Surrogate-model predictions

At the ML-predicted DFT (r2SCAN) level, interstitial Sc (Sc_i) diffusion in tetragonal tin monoxide (q = +3) shows a migration barrier of 0.89 eV.
According to ML-estimated hybrid DFT (HSE06), Ag on Si's site next to interstitial Cu in 4H-SiC (P63mc) has a binding energy for (Ag_Si–Cu_i)[2-] formed from Ag_Si[3-] + Cu_i[1+] (energy released on pairing) of 2.18 eV.
According to ML-DFT (r2SCAN), interstitial Co (Co_i) diffusion in monoclinic zirconia (q = +1) has a migration barrier of 2.84 eV.
At the surrogate hybrid DFT (HSE06) level, Ga on B's site next to Mg on B's site in h-BN (P63/mmc) shows a binding energy for (Ga_B–Mg_B)[1-] formed from Ga_B[0] + Mg_B[1-] (energy released on pairing) of 0.02 eV.